Q: What does ML-r²SCAN+rVV10 give for R3m BaTiO3(11-20) on Pmc21 AlInN2(100) [wurtzite (11-20)] (remark: this method failed a lab check)?
A: The work of separation is 1.66 J/m².

Task: estimate the ML-r²SCAN+rVV10 result for monoclinic HfO2(10-1) covered by FeSi2(010) (remark: this method failed a lab check).
Answer: work of separation 1.67 J/m²

Q: What does ML-r²SCAN+rVV10 give for ZnIn2Se4(100) covered by cubic CuI(100) (remark: this method failed a lab check)?
A: The work of separation is 0.94 J/m².

Task: estimate the ML-r²SCAN+rVV10 result for LuIr2(110) covered by Cr5B3(112) (remark: this method failed a lab check).
Answer: work of separation 5.48 J/m²

Task: estimate the ML-r²SCAN+rVV10 result for Pm-3m HfRu(100) on Pmn21 Cu3AsS4(110) (remark: this method failed a lab check).
Answer: work of separation 3.77 J/m²

Task: estimate the ML-r²SCAN+rVV10 result for SnS(100) covered by Hf5Te4(110) (remark: this method failed a lab check).
Answer: work of separation 0.55 J/m²

Q: What does ML-r²SCAN+rVV10 give for Ag2SO4(011) covered by LiI(100), lattice match 2 (remark: this method failed a lab check)?
A: The work of separation is 0.67 J/m².

Task: estimate the ML-r²SCAN+rVV10 result for Si3Ge(112) [diamond structure (110)] covered by Cu2O(110) (remark: this method failed a lab check).
Answer: work of separation 2.18 J/m²

Task: estimate the ML-r²SCAN+rVV10 result for FeNi3(111) covered by CrB(010) (remark: this method failed a lab check).
Answer: work of separation 4.90 J/m²

Task: estimate the ML-r²SCAN+rVV10 result for AlN(11-20) covered by KZnF3(110), lattice match 2 (remark: this method failed a lab check).
Answer: work of separation 1.81 J/m²

Q: What does ML-r²SCAN+rVV10 give for P6/mmm YSi2(10-11) on I4/mmm Gd2BiO2(001), fit 2 (remark: this method failed a lab check)?
A: The work of separation is 2.19 J/m².

Task: estimate the ML-r²SCAN+rVV10 result for VH2(111) covered by TaC(100), lattice match 4 (remark: this method failed a lab check).
Answer: work of separation 1.92 J/m²

Q: What does ML-r²SCAN+rVV10 give for Ge(110) covered by MgSe(100), lattice match 2 (remark: this method failed a lab check)?
A: The work of separation is 0.56 J/m².

Q: What does ML-r²SCAN+rVV10 give for P-3m1 MgCl2(0001) on Pnma CaH2(011), fit 3 (remark: this method failed a lab check)?
A: The work of separation is 0.18 J/m².

Q: What does ML-r²SCAN+rVV10 give for ScSb(100) covered by ScB12(111) (remark: this method failed a lab check)?
A: The work of separation is 2.24 J/m².

Task: estimate the ML-r²SCAN+rVV10 result for SrNb2O6(010) covered by Gd3BiO3(100) (remark: this method failed a lab check).
Answer: work of separation 1.44 J/m²

Task: estimate the ML-r²SCAN+rVV10 result for SrF2(110) covered by Ga7Te10(01-12), lattice match 3 (remark: this method failed a lab check).
Answer: work of separation 0.40 J/m²

Task: estimate the ML-r²SCAN+rVV10 result for HfSiO4(110) covered by Nd2O2S(01-11) (remark: this method failed a lab check).
Answer: work of separation 0.96 J/m²

Task: estimate the ML-r²SCAN+rVV10 result for NaH(100) covered by Ga2AsP(100) [zincblende (110)] (remark: this method failed a lab check).
Answer: work of separation 0.55 J/m²

Task: estimate the ML-r²SCAN+rVV10 result for TiSb2(101) covered by Sn(101) (remark: this method failed a lab check).
Answer: work of separation 1.25 J/m²

Task: estimate the ML-r²SCAN+rVV10 result for MgSe2(100) covered by AlGaN2(010) [wurtzite (10-10)] (remark: this method failed a lab check).
Answer: work of separation 1.06 J/m²

Task: estimate the ML-r²SCAN+rVV10 result for Ba2NF(10-14) covered by triclinic HfZrO4(001) [baddeleyite (001)] (remark: this method failed a lab check).
Answer: work of separation 1.60 J/m²

Task: estimate the ML-r²SCAN+rVV10 result for P63mc CdBr2(0001) [4H polytype] on R-3c Al2O3(11-23) (remark: this method failed a lab check).
Answer: work of separation 0.38 J/m²

Task: estimate the ML-r²SCAN+rVV10 result for NbIr(101) covered by Al(111) (remark: this method failed a lab check).
Answer: work of separation 3.84 J/m²

Q: What does ML-r²SCAN+rVV10 give for hexagonal GaN(11-20) covered by SrCl2(111) (remark: this method failed a lab check)?
A: The work of separation is 0.58 J/m².

Q: What does ML-r²SCAN+rVV10 give for Ir2Si(001) covered by Sb2Se3(100) (remark: this method failed a lab check)?
A: The work of separation is 1.61 J/m².

Task: estimate the ML-r²SCAN+rVV10 result for LiTl(111) covered by Co2MnSi(110), lattice match 2 (remark: this method failed a lab check).
Answer: work of separation 1.97 J/m²

Task: estimate the ML-r²SCAN+rVV10 result for P42/mnm GeO2(100) on I-42d ZnGeP2(110) (remark: this method failed a lab check).
Answer: work of separation 0.73 J/m²

Q: What does ML-r²SCAN+rVV10 give for Sb2Te2Se(0001) covered by Al(110) (remark: this method failed a lab check)?
A: The work of separation is 0.49 J/m².

Task: estimate the ML-r²SCAN+rVV10 result for InAs(110) covered by NaBiO3(0001) (remark: this method failed a lab check).
Answer: work of separation 0.65 J/m²

Q: What does ML-r²SCAN+rVV10 give for PtSi(101) covered by LiBr(100) (remark: this method failed a lab check)?
A: The work of separation is 0.51 J/m².

Task: estimate the ML-r²SCAN+rVV10 result for KErS2(0001) covered by GaSe(0001) [P6_3/mmc] (remark: this method failed a lab check).
Answer: work of separation 0.21 J/m²